Neural-network predictions for materials that may not exist (not simulated directly)

[ML-r2SCAN] amorphous SnO₂–ZnO–GeO₂ (74 mol% SnO₂, 18 mol% ZnO, 8 mol% GeO₂) (remark: a learned potential made the glass): static k value = 14.3
[ML-r2SCAN] amorphous Si59Sr32Cu9 oxynitride with 50% N (remark: a learned potential made the glass): static k value = 10.4
[ML-r2SCAN] amorphous Si61Sr39 oxynitride with 39% N (remark: a learned potential made the glass): static k value = 10.0
[ML-r2SCAN] amorphous Hf59Zr20Al13La8 oxide (remark: a learned potential made the glass): static k value = 19.5
[ML-r2SCAN] amorphous MgO–B₂O₃ (76.5 mol% MgO, 23.5 mol% B₂O₃) (remark: a learned potential made the glass): static k value = 7.8
[ML-r2SCAN] amorphous La71B29 oxynitride with 33% N (remark: a learned potential made the glass): static k value = 23.4
[ML-r2SCAN] amorphous SiO₂–B₂O₃ (81.7 mol% SiO₂, 18.3 mol% B₂O₃) (remark: a learned potential made the glass): static k value = 3.64
[ML-r2SCAN] amorphous Ga₂O₃-In₂O₃-Al₂O₃ (molar ratio 52:40:8) (remark: a learned potential made the glass): static k value = 13.1
[ML-r2SCAN] amorphous In43Sn39B18 oxide (remark: a learned potential made the glass): static k value = 14.0
[ML-r2SCAN] amorphous Ga₂O₃–ZrO₂–SiO₂ (55 mol% Ga₂O₃, 24.8 mol% ZrO₂, 20.2 mol% SiO₂) (remark: a learned potential made the glass): static k value = 11.7
[ML-r2SCAN] amorphous Se₆₃Ge₂₁Sb₉S₇ (remark: a learned potential made the glass): static k value = 9.8
[ML-r2SCAN] amorphous TiO₂-La₂O₃ (molar ratio 91.3:8.7) (remark: a learned potential made the glass): static k value = 30.8
[ML-r2SCAN] amorphous SiO₂-La₂O₃ (molar ratio 91.9:8.1) (remark: a learned potential made the glass): static k value = 6.10
[ML-r2SCAN] amorphous Sn73Si10W10Nb7 oxide (remark: a learned potential made the glass): static k value = 13.7
[ML-r2SCAN] amorphous ZrO₂-TeO₂-HfO₂ (molar ratio 38:35:27) (remark: a learned potential made the glass): static k value = 18.5
[ML-r2SCAN] amorphous ZrO₂–Al₂O₃–La₂O₃ (71 mol% ZrO₂, 14.8 mol% Al₂O₃, 14.2 mol% La₂O₃) (remark: a learned potential made the glass): static k value = 21.0
[ML-r2SCAN] amorphous Ag56Ta25In19 oxide (remark: a learned potential made the glass): static k value = 18.7
[ML-r2SCAN] amorphous Se₅₆Ag₂₈As₁₆ (remark: a learned potential made the glass): static k value = 20.2
[ML-r2SCAN] amorphous GeO₂–SnO₂–P₂O₅ (57 mol% GeO₂, 35.5 mol% SnO₂, 7.5 mol% P₂O₅) (remark: a learned potential made the glass): static k value = 8.3
[ML-r2SCAN] amorphous La₂O₃–Ta₂O₅ (62 mol% La₂O₃, 38 mol% Ta₂O₅) (remark: a learned potential made the glass): static k value = 22.3
[ML-r2SCAN] amorphous B₂O₃–MgO–Al₂O₃ (31.9 mol% B₂O₃, 55.1 mol% MgO, 13 mol% Al₂O₃) (remark: a learned potential made the glass): static k value = 6.84
[ML-r2SCAN] amorphous Sc₀.₅₈Al₀.₂₅La₀.₁₇O₀.₆₉N₀.₅₄ (remark: a learned potential made the glass): static k value = 21.3
[ML-r2SCAN] amorphous Al53Sb22Hf17Ti8 oxide (remark: a learned potential made the glass): static k value = 12.6
[ML-r2SCAN] amorphous Ta₂O₅–HfO₂–SiO₂ (27.4 mol% Ta₂O₅, 47.1 mol% HfO₂, 25.5 mol% SiO₂) (remark: a learned potential made the glass): static k value = 13.7